Estimates for ideal, clean interfaces

Yb(100) (Fm$\bar{3}$m) on Gd$_{2}$BiO$_{2}$(103) (I4/mmm) was studied in ML-predicted r²SCAN+rVV10, where its interfacial work of separation equals 1.27 J m-2. K$_{2}$S$_{3}$(010) (Cmc2$_{1}$) on TiS$_{3}$(001) (P2$_{1}$/m) was studied in ML-predicted r²SCAN+rVV10, where its interfacial work of separation equals 0.43 J m-2. Within ML-predicted r²SCAN+rVV10, Pm-3m YbIn(110) on P63/mmc Tm(0001) is found to have an interfacial work of separation of 2.24 J m-2. CaMg$_{2}$N$_{2}$(0001) (P$\bar{3}$m1) on Cu$_{2}$O(111) (Pn$\bar{3}$m) was studied in ML-predicted r²SCAN+rVV10, where its interfacial work of separation equals 1.59 J m-2. Ga(010) bonded to Mo-ended SrMoO$_{3}$(001) was studied in ML-predicted r²SCAN+rVV10 (remark: this method has passed no lab check, and failed one on pairs that react), where its interfacial work of separation equals 1.5 J m-2. Li(110) (Im$\bar{3}$m) on NiGe(101) (Pnma) was studied in ML-predicted r²SCAN+rVV10, where its interfacial work of separation equals 2.15 J m-2. B$_{13}$C$_{2}$(01$\bar{1}$2) (R$\bar{3}$m) on Li$_{2}$S(110) (Fm$\bar{3}$m) was studied in ML-predicted r²SCAN+rVV10 (remark: this method failed a lab check: work of separation), where its interfacial work of separation equals 1.25 J m-2. ThNi$_{2}$(10$\bar{1}$0) (P6/mmm) on Ti$_{2}$N(110) (P4$_{2}$/mnm) was studied in ML-predicted r²SCAN+rVV10, where its interfacial work of separation equals 5.21 J m-2. Fm-3m ZrB12(100) on R-3 BaSnF6(10-10) was studied in ML-predicted r²SCAN+rVV10 (remark: this method failed a lab check: work of separation), where its interfacial work of separation equals 0.82 J m-2. I4/mmm Ba2ZrO4(001) on P4/nmm NaMgAs(101) was studied in ML-predicted r²SCAN+rVV10, where its interfacial work of separation equals 1.38 J m-2. Within ML-predicted r²SCAN+rVV10, Au(111) on AlF3(10−10) (rhombohedral trifluoride structure) (remark: this method failed a lab check: a work of adhesion's change between two substrates) is found to have an interfacial work of separation of 0.22 J m-2. Within ML-predicted r²SCAN+rVV10, In(101) (I4/mmm) on Li$_{2}$S(111) (Fm$\bar{3}$m) (remark: this method failed a lab check: work of separation) is found to have an interfacial work of separation of 0.39 J m-2. Within ML-predicted r²SCAN+rVV10, Ti$_{2}$O(0001) (P$\bar{3}$m1) on Bi$_{4}$Se$_{3}$(0001) (R$\bar{3}$m) is found to have an interfacial work of separation of 2.85 J m-2. Within ML-predicted r²SCAN+rVV10, P4/nmm InBi(001) on P63/mmc Ti(0001) is found to have an interfacial work of separation of 2.06 J m-2. CrB$_{4}$(101) (Pnnm) on Er(10$\bar{1}$0) (P6$_{3}$/mmc) was studied in ML-predicted r²SCAN+rVV10, where its interfacial work of separation equals 3.87 J m-2. P6/mmm YGa2(11-20) on Fm-3m ZrB12(110) was studied in ML-predicted r²SCAN+rVV10, where its interfacial work of separation equals 2.92 J m-2. Within ML-predicted r²SCAN+rVV10, Pmc21 InGaN2(100) [wurtzite (11-20)] on Fddd Ag2SeO4(001) is found to have an interfacial work of separation of 1.13 J m-2. Within ML-predicted r²SCAN+rVV10, Pd$_{4}$Se(100) (P$\bar{4}$2$_{1}$c) on AlGaAs$_{2}$(112) (P$\bar{4}$m2) [zincblende (110)] (remark: this method failed a lab check: work of separation) is found to have an interfacial work of separation of 2.35 J m-2. Within ML-predicted r²SCAN+rVV10, HgIn(01$\bar{1}$2) (R$\bar{3}$m) on Pt$_{3}$Si(11$\bar{1}$) (C2/m) is found to have an interfacial work of separation of 2.34 J m-2. Within ML-predicted r²SCAN+rVV10, HgIn(01$\bar{1}$2) (R$\bar{3}$m) on CaMg$_{2}$As$_{2}$(0001) (P$\bar{3}$m1) (remark: this method failed a lab check: work of separation) is found to have an interfacial work of separation of 0.83 J m-2. P6/mmm TaB2(10-11) on I4/mcm Ta2Si(211) was studied in ML-predicted r²SCAN+rVV10, where its interfacial work of separation equals 3.86 J m-2. Th(110) (Fm$\bar{3}$m) on ScB$_{12}$(110) (Fm$\bar{3}$m) was studied in ML-predicted r²SCAN+rVV10, where its interfacial work of separation equals 4.12 J m-2. Within ML-predicted r²SCAN+rVV10, CuAu(110) (P4/mmm) on Cu(110) (Fm$\bar{3}$m) is found to have an interfacial work of separation of 2.94 J m-2. ScS(100) (Fm$\bar{3}$m) on NbB(111) (Cmcm) was studied in ML-predicted r²SCAN+rVV10, where its interfacial work of separation equals 2.57 J m-2.